ML estimates for possibly hypothetical materials (not simulated directly):

| Compound | Method | Remark | Result |
|---|---|---|---|
| amorphous La69S31 oxynitride with 35% N | ML-r2SCAN | a learned potential made the glass | estimated E_gap (incl. tail states) 2.71 eV |
| a-Si₁₅As₆Te₁₉Se₆₀ | ML-HSE06 | a learned potential made the glass | estimated band gap excluding tail states 2.05 eV |
| a-Si₀.₅₂Mg₀.₄₃La₀.₀₅O₁.₃₆₇N₀.₁₁₉ | ML-HSE06 | a learned potential made the glass | estimated E_gap (incl. tail states) 4.78 eV |
| amorphous Ge33Ga41Se26 | ML-r2SCAN+D3 | a learned potential made the glass | estimated band gap excluding tail states 1.55 eV |
| amorphous Sr61Ti31Si8 oxide | ML-HSE06 | a learned potential made the glass | estimated E_gap (incl. tail states) 4.63 eV |
| a-Ga₆Ge₇Si₁₀Se₇₇ | ML-HSE06 | a learned potential made the glass | estimated band gap excluding tail states 2.28 eV |
| a-Si₇Sb₂₃Te₂₅Se₄₅ | ML-r2SCAN+D3 | a learned potential made the glass | estimated band gap excluding tail states 1.36 eV |
| a-Ga₁₁Ge₂₁As₁₀Se₅₈ | ML-HSE06 | a learned potential made the glass | estimated band gap excluding tail states 2.15 eV |
| a-Si₀.₅₁Y₀.₃₆Al₀.₁₃O₁.₀₂₉N₀.₄₈₄ | ML-r2SCAN | a learned potential made the glass | estimated E_gap (incl. tail states) 3.56 eV |
| amorphous Ge24Si8Se68 | ML-HSE06 | a learned potential made the glass | estimated band gap excluding tail states 2.36 eV |
| a-Nb₄₄Se₅₆ | ML-HSE06 | a learned potential made the glass | estimated band gap excluding tail states 2.40 eV |
| a-Si₁₈Te₁₄Se₆₈ | ML-HSE06 | a learned potential made the glass | estimated band gap excluding tail states 2.14 eV |
| a-Ge₁₁As₁₇Te₇₂ | ML-HSE06 | a learned potential made the glass | estimated band gap excluding tail states 1.29 eV |
| amorphous Ge8Si7Te85 | ML-r2SCAN+D3 | a learned potential made the glass | estimated band gap excluding tail states 0.96 eV |
| amorphous Sb28Ga2Te70 | ML-HSE06 | a learned potential made the glass | estimated band gap excluding tail states 1.13 eV |
| a-Sr₀.₄₄Si₀.₃₆Sc₀.₂O₁.₀₀₈N₀.₃₀₁ | ML-r2SCAN | a learned potential made the glass | estimated E_gap (incl. tail states) 2.99 eV |
| amorphous Si48Y27Al22Ti3 oxynitride with 30% N | ML-r2SCAN | a learned potential made the glass | estimated E_gap (incl. tail states) 2.97 eV |
| a-(Ta₂O₅)₀.₃₈₅(Al₂O₃)₀.₂₇₉(La₂O₃)₀.₂₆(SiO₂)₀.₀₇₇ | ML-HSE06 | a learned potential made the glass | estimated E_gap (incl. tail states) 5.15 eV |
| a-Ge₅₃Te₁₅Se₃₂ | ML-r2SCAN+D3 | a learned potential made the glass | estimated band gap excluding tail states 1.23 eV |
| amorphous Mg58Sr29Si7Ti6 oxide | ML-HSE06 | a learned potential made the glass | estimated E_gap (incl. tail states) 4.54 eV |
| a-Ga₂₀Ge₈Si₂₇Se₄₅ | ML-HSE06 | a learned potential made the glass | estimated band gap excluding tail states 2.15 eV |
| a-Ge₁₁Si₁₃Sb₂₇S₄₉ | ML-r2SCAN+D3 | a learned potential made the glass | estimated band gap excluding tail states 1.68 eV |
| amorphous Si62Al38 oxynitride with 38% N | ML-HSE06 | a learned potential made the glass | estimated E_gap (incl. tail states) 4.50 eV |
| a-(MgO)₀.₇₈₈(SiO₂)₀.₂₀₂(Ta₂O₅)₀.₀₁ | ML-HSE06 | a learned potential made the glass | estimated E_gap (incl. tail states) 4.86 eV |
| a-As₂₈Se₆S₆₆ | ML-HSE06 | a learned potential made the glass | estimated band gap excluding tail states 2.74 eV |
| a-(SiO₂)₀.₇₇₃(Y₂O₃)₀.₁₆(Ta₂O₅)₀.₀₆₇ | ML-r2SCAN | a learned potential made the glass | estimated E_gap (incl. tail states) 4.25 eV |
| a-Si₂₃As₄Te₂₉S₄₄ | ML-r2SCAN+D3 | a learned potential made the glass | estimated band gap excluding tail states 1.74 eV |
| a-Ga₄₀Ge₁₆Se₁₃S₃₁ | ML-r2SCAN+D3 | a learned potential made the glass | estimated band gap excluding tail states 1.84 eV |
| a-Ge₉Si₃₂Sb₆Se₅S₄₈ | ML-r2SCAN+D3 | a learned potential made the glass | estimated band gap excluding tail states 2.09 eV |
| a-Si₀.₅₈Al₀.₄₂O₁.₃₂₄N₀.₃₁₁ | ML-r2SCAN | a learned potential made the glass | estimated E_gap (incl. tail states) 3.79 eV |
| amorphous Sb18Ge19Se63 | ML-r2SCAN+D3 | a learned potential made the glass | estimated band gap excluding tail states 1.71 eV |
| amorphous Sb36Ga8Al6S50 | ML-r2SCAN+D3 | a learned potential made the glass | estimated band gap excluding tail states 1.53 eV |